WSb in P-6m2 by ML-DFT-r2SCAN → C_abs/V of a small sphere in water (700–1350 nm) 5.17 μm²/μm³
Sc4LiAs5 in No. 87 by ML-DFT-r2SCAN → C_abs/V of a small sphere in water (700–1350 nm) 8.13 μm²/μm³
Ta5GeAl2 in No. 140 by ML-DFT-r2SCAN → C_abs/V of a small sphere in water (700–1350 nm) 4.93 μm²/μm³
Pd4Pt4Ga in I4/mmm by ML-DFT-r2SCAN → C_abs/V of a small sphere in water (700–1350 nm) 3.06 μm²/μm³
YScCu2As2 in P-3m1 by ML-DFT-r2SCAN → C_abs/V of a small sphere in water (700–1350 nm) 3.87 μm²/μm³
Ba3Nb4Al2Zn13Au in P2/m by ML-DFT-r2SCAN → C_abs/V of a small sphere in water (700–1350 nm) 5.13 μm²/μm³
BaTa2B2 in No. 35 by ML-DFT-r2SCAN → C_abs/V of a small sphere in water (700–1350 nm) 6.73 μm²/μm³
ZrNb9V4Mo2 in No. 156 by ML-DFT-r2SCAN → C_abs/V of a small sphere in water (700–1350 nm) 3.63 μm²/μm³
Nb4Cu9Ir2Pt3 in No. 156 by ML-DFT-r2SCAN → C_abs/V of a small sphere in water (700–1350 nm) 3.55 μm²/μm³
Ta3CoBPt5 in No. 12 by ML-DFT-r2SCAN → C_abs/V of a small sphere in water (700–1350 nm) 3.69 μm²/μm³
LaZnAg2PbAu6 in No. 166 by ML-DFT-r2SCAN → C_abs/V of a small sphere in water (700–1350 nm) 3.72 μm²/μm³
Cu4Zn2Ge in No. 65 by ML-DFT-r2SCAN → C_abs/V of a small sphere in water (700–1350 nm) 2.59 μm²/μm³
MoF in Cmcm by ML-DFT-r2SCAN → C_abs/V of a small sphere in water (700–1350 nm) 4.36 μm²/μm³
SrLaPt10 in No. 47 by ML-DFT-r2SCAN → C_abs/V of a small sphere in water (700–1350 nm) 4.00 μm²/μm³
Mg5Ga2NiAg8 in No. 166 by ML-DFT-r2SCAN → C_abs/V of a small sphere in water (700–1350 nm) 3.81 μm²/μm³
Cu9SnPd10Pt7Rh7 in No. 21 by ML-DFT-r2SCAN → C_abs/V of a small sphere in water (700–1350 nm) 2.78 μm²/μm³
Nb4ZnAlC2 in No. 187 by ML-DFT-r2SCAN → C_abs/V of a small sphere in water (700–1350 nm) 5.34 μm²/μm³
MnRuPtZn in No. 216 by ML-DFT-r2SCAN → C_abs/V of a small sphere in water (700–1350 nm) 4.10 μm²/μm³
Ta4Ti8Ir9Pt3 in P-1 by ML-DFT-r2SCAN → C_abs/V of a small sphere in water (700–1350 nm) 3.69 μm²/μm³
Hf4Nb2Zn7CuRe2 in No. 160 by ML-DFT-r2SCAN → C_abs/V of a small sphere in water (700–1350 nm) 4.20 μm²/μm³
Ca3Pd4In4 in No. 71 by ML-DFT-r2SCAN → C_abs/V of a small sphere in water (700–1350 nm) 4.94 μm²/μm³
V6Fe8PdAu in No. 99 by ML-DFT-r2SCAN → C_abs/V of a small sphere in water (700–1350 nm) 4.36 μm²/μm³
Sr2Pd3Sn4 in No. 69 by ML-DFT-r2SCAN → C_abs/V of a small sphere in water (700–1350 nm) 5.29 μm²/μm³
CaLaMg14 in P-6m2 by ML-DFT-r2SCAN → C_abs/V of a small sphere in water (700–1350 nm) 2.20 μm²/μm³
LaRhSe in Pnma by ML-DFT-r2SCAN → C_abs/V of a small sphere in water (700–1350 nm) 3.05 μm²/μm³
Nb3RuCu2 in No. 164 by ML-DFT-r2SCAN → C_abs/V of a small sphere in water (700–1350 nm) 3.25 μm²/μm³
Zr2Ca in No. 139 by ML-DFT-r2SCAN → C_abs/V of a small sphere in water (700–1350 nm) 5.05 μm²/μm³
Y6C2OSe3 in No. 12 by ML-DFT-r2SCAN → C_abs/V of a small sphere in water (700–1350 nm) 18.1 μm²/μm³
Mg14ZnBi in No. 187 by ML-DFT-r2SCAN → C_abs/V of a small sphere in water (700–1350 nm) 1.57 μm²/μm³
TaP2O6 in No. 63 by ML-DFT-r2SCAN → C_abs/V of a small sphere in water (700–1350 nm) 6.56 μm²/μm³
Sr4Sn5 in No. 166 by ML-DFT-r2SCAN → C_abs/V of a small sphere in water (700–1350 nm) 5.39 μm²/μm³
MoCl in No. 164 by ML-r2SCAN+rVV10 → C_abs/V of a small sphere in water (700–1350 nm) 3.42 μm²/μm³